Machine-learning estimates, not calculations

| compound | functional | remark | separation work [J m-2] |
|---|---|---|---|
| Fm-3m NiSi2(110) on I4/mmm VNi3(101) | ML-r²SCAN+rVV10 | - | 4.2 |
| cubic Ni3Ge(110) deposited on monoclinic As2Se3(010) | ML-r²SCAN+rVV10 | this method failed a lab check: work of separation | 2.2 |
| hexagonal NbGe2(0001) deposited on cubic Ti3AlC(100) | ML-r²SCAN+rVV10 | - | 3.7 |
| monoclinic NbSb2(001) deposited on hexagonal LiPd(0001) | ML-r²SCAN+rVV10 | - | 2.9 |